Machine-learning estimates for materials that may not exist (not simulated directly).

ML-r²SCAN run on Nb4Ti5TaC9 (R-3m) finished: fraction of incident sunlight absorbed by an opaque specimen = 43.7 %